Estimates, from a fitted model

Columns: ML-estimated static dielectric constant; ML-estimated band gap [eV]; ML-estimated isotropic shear modulus [GPa]; ML-estimated thermal conductivity k [W/(m K)]; ML-estimated bulk modulus [GPa]
EuTaMoO6 29.4 1.60 65 2.9 150
Sr3O4 12.5 3.81 43.1 2.8 90
Ba2ScTa0.04Nb0.96Mo0.02O6.06 43.0 3.57 97 4.2 160
RbV3S2O12 8.0 1.82 31.1 2.3 43
La0.47Ga1.53O3 14.2 4.59 57 3.6 130
SrHf0.69Ti0.31O3 49.1 3.77 101 3.7 160
PbZr0.51Ti0.49O3 311 3.55 42.0 1.7 100
CsH4C4ClO5 4.51 4.39 6.5 1.4 13
Lu4Si3O12 8.8 7.10 70 6.0 160
CdGd2K2O5 13.9 4.25 43.9 2.8 90
SmYbV2O8 11.9 3.52 51 4.4 130
ErTiTaS6 42.8 0.72 28.3 1.9 50
LiH6SO7 5.4 7.52 12.1 1.0 25
Na1.001Sr0.998Gd0.001VO4 10.0 3.68 32.8 2.5 63
MnCS3 9.2 3.12 19.9 3.2 38
Dy3Ti3Nb4FeO22 30.1 2.33 68 2.0 170
SrMgO2 12.0 5.78 72 5.7 110
Pr6EuPRu6O25 19.0 0.87 60 2.3 160
AlLaSe3 17.9 2.13 26.9 1.0 61
Cs3N 10.9 1.02 3.83 0.77 10
In2TeSe2 9.3 1.58 11.1 1.1 20
Ca4AlB3O10 9.2 6.69 49.6 2.5 100
NaDyV4O12 10.5 2.76 30.8 2.7 76
Bi0.75Y0.25VO4 32.1 2.63 37.1 1.5 90
SrHf0.33Ti0.67O3 112 3.32 104 4.8 160
Pb2Al10O17 11.9 5.12 46.7 4.0 100
SmTiNbO6 33.5 3.54 68 2.1 140
H3CrS9C3 6.0 2.13 7.9 2.1 13
TmTaO4 16.8 5.08 78 2.9 170
Zn2SCl2O3 5.9 5.48 13.6 1.7 26
PbTi0.68Sn0.32O3 470 3.56 46.2 1.6 90
tetragonal Ca3Ti2O7 [I4/mmm, tetragonal] 122 3.43 86 2.8 160